Surrogate-model predictions

{"compound": "o-HfO2", "space_group": "Pca21", "system": "W(Hf)-Co(i) associate", "method": "ML-estimated HSE06", "binding energy (positive if they attract) (W_Hf(-3) + Co_i(-1) → W_Hf–Co_i(-4)) [eV]": 1.09}
{"compound": "4H-SiC", "space_group": "P63mc", "system": "Cl on C's site next to F on C's site", "method": "surrogate HSE06", "binding energy (positive if they attract) (between neutral defects) [eV]": 1.91}
{"compound": "alpha-Al2O3", "system": "Be(Al)-Br(O) associate", "method": "ML-predicted HSE06", "binding energy (positive if they attract) (Be_Al(+1) + Br_O(+1) → Be_Al–Br_O(+2)) [eV]": 1.46}
{"compound": "GaN", "system": "Ba(Ga)-Co(i) associate", "method": "ML-predicted HSE06", "binding energy (positive if they attract) (Ba_Ga(-1) + Co_i(+1) → Ba_Ga–Co_i(0)) [eV]": 0.79}